Machine-learning estimates, not calculations

According to ML-predicted r2SCAN+rVV10, P-4m2 InGaP2(100) [zincblende (110)] on R3m InSe(0001) has a work per unit area to separate the interface into two free surfaces of 0.21 J m⁻².
At the ML-predicted r2SCAN+rVV10 level, P213 RhSi(110) on F-43m BP(100) (remark: this method failed a lab check: work of separation) shows a work per unit area to separate the interface into two free surfaces of 2.7 J m⁻².
At the ML-predicted r2SCAN+rVV10 level, SnSe(100) [Pnma] covered by InPS4(100) [I-4] shows a work per unit area to separate the interface into two free surfaces of 0.23 J m⁻².
At the ML-predicted r2SCAN+rVV10 level, Li2AgSb(110) [F-43m] covered by Nb2O5(001) [C2/c] shows a work per unit area to separate the interface into two free surfaces of 1.51 J m⁻².
According to ML-predicted r2SCAN+rVV10, a CuZn(110) coating on MgSiN2(100) (remark: this method failed its lab check) has a reversible work per unit area to separate the interface into two free surfaces of 1.64 J m⁻².
According to ML-predicted r2SCAN+rVV10, an Os(0001) coating on YB-terminated YB2(11−21) (remark: this method has passed no lab check, and failed one on pairs that react) has a reversible work per unit area to separate the interface into two free surfaces of 4.66 J m⁻².
According to ML-predicted r2SCAN+rVV10, Th(100) [Fm-3m] covered by HfSi(001) [Pnma] has a work per unit area to separate the interface into two free surfaces of 2.55 J m⁻².
At the ML-predicted r2SCAN+rVV10 level, LiPb(10-11) [R-3m] covered by Zr5Te6(11-20) [P-3m1] shows a work per unit area to separate the interface into two free surfaces of 1.18 J m⁻².
According to ML-predicted r2SCAN+rVV10, PdSe(100) [P42/mbc] covered by Pt6Si5(001) [P21/m] (remark: this method failed a lab check: work of separation) has a work per unit area to separate the interface into two free surfaces of 2.02 J m⁻².
According to ML-predicted r2SCAN+rVV10, AlPO4(0001) [P3121] covered by WC(11-20) [P-6m2] (remark: this method failed a lab check: work of separation) has a work per unit area to separate the interface into two free surfaces of 2.37 J m⁻².
At the ML-predicted r2SCAN+rVV10 level, P312 SrGeTeO6(0001) on R-3m Ba3As2O8(0001) shows a work per unit area to separate the interface into two free surfaces of 1.2 J m⁻².
According to ML-predicted r2SCAN+rVV10, Li(110) [Im-3m] covered by Mo2B(001) [I4/mcm] has a work per unit area to separate the interface into two free surfaces of 2.29 J m⁻².
At the ML-predicted r2SCAN+rVV10 level, Y2BiO2(001) [I4/mmm] covered by TaIr3(100) [Pm-3m] shows a work per unit area to separate the interface into two free surfaces of 3.77 J m⁻².
At the ML-predicted r2SCAN+rVV10 level, Sc2Si2O7(010) [C2/m] covered by InAs(100) [F-43m] shows a work per unit area to separate the interface into two free surfaces of 0.91 J m⁻².
At the ML-predicted r2SCAN+rVV10 level, La2Zr2O7(110) [Fd-3m] covered by MnIr(110) [P4/mmm] (remark: this method failed a lab check: work of separation) shows a work per unit area to separate the interface into two free surfaces of 1.23 J m⁻².
At the ML-predicted r2SCAN+rVV10 level, TaMoN(001) [P4/nmm] covered by Ta2C(01-11) [P-3m1] shows a work per unit area to separate the interface into two free surfaces of 2.43 J m⁻².
At the ML-predicted r2SCAN+rVV10 level, TiO2(101) [I41/amd] covered by AuZn(100) [Pm-3m] (remark: this method failed a lab check: work of separation) shows a work per unit area to separate the interface into two free surfaces of 1 J m⁻².
At the ML-predicted r2SCAN+rVV10 level, K(110) on B-ended ZrB2(0001) (aluminium diboride structure) (remark: this method has passed no lab check, and failed one on pairs that react) shows a reversible work per unit area to separate the interface into two free surfaces of 2.07 J m⁻².
According to ML-predicted r2SCAN+rVV10, Co(10-11) [P63/mmc] covered by YSi2(101) [I41/amd] has a work per unit area to separate the interface into two free surfaces of 3.75 J m⁻².
According to ML-predicted r2SCAN+rVV10, AgCoO2(10-10) [P63/mmc] covered by VFeSb(110) [F-43m] has a work per unit area to separate the interface into two free surfaces of 1.87 J m⁻².
At the ML-predicted r2SCAN+rVV10 level, TiSi(210) [Pnma] covered by NiSb(10-10) [P63/mmc] shows a work per unit area to separate the interface into two free surfaces of 1.59 J m⁻².
According to ML-predicted r2SCAN+rVV10, NiSi(111) [Pnma] covered by Pt(111) [Fm-3m] has a work per unit area to separate the interface into two free surfaces of 4.57 J m⁻².
According to ML-predicted r2SCAN+rVV10, Fm-3m Cu(100) on Cmcm TiSi2(010) has a work per unit area to separate the interface into two free surfaces of 4.1 J m⁻².
At the ML-predicted r2SCAN+rVV10 level, R-3m TlBiS2(10-14) on P4/nmm SnO(001) shows a work per unit area to separate the interface into two free surfaces of 0.36 J m⁻².